| Compound | Symmetry | Theory | k²_max (thickness-shear mode) [%] |
|---|---|---|---|
| tetragonal AgAlGeTe₄ | #82 | ML-r²SCAN | 0.6 |
| tetragonal Be₂TeSe | #122 | ML-r²SCAN | 1.5 |
| tetragonal Ca₄MgCdSb₄ | #121 | ML-r²SCAN+rVV10 and r²SCAN | 10.9 |
| hexagonal Er(CO₃)F | #190 | ML-r²SCAN+U and HSE06 | 6.9 |
| monoclinic Ca₂Ta₂O₇ | #4 | ML-r²SCAN | 2.5 |
| rhombohedral Ca₄Nb₂WO₁₂ | #160 | ML-r²SCAN | 5.3 |
| cubic CrSbS | #198 | ML-r²SCAN | 0.0 |
| rhombohedral Ti₂FeNiSb₂ | #160 | ML-r²SCAN | 8.9 |
| Cs2LiAg3F12 | P2 | ML-r²SCAN | 0.5 |
| monoclinic Al₂Zn₃In₃GaTe₆Se₆ | #6 | ML-r²SCAN+rVV10 and r²SCAN | 0.7 |
| triclinic RaCu₂O₄ | #1 | ML-r²SCAN | 2.3 |
| Ba2ScGaS5 | Cmc21 | ML-r²SCAN | 0.7 |
| hexagonal CdCl₂ | #186 | ML-r²SCAN+rVV10 and r²SCAN | 0.4 |
| monoclinic P₂S₂O₉ | #9 | ML-r²SCAN | 5.5 |
| monoclinic AlB₂P₃ | #9 | ML-r²SCAN | 0.1 |
| trigonal LuGeAsS | #156 | ML-r²SCAN+rVV10 and r²SCAN | 1.1 |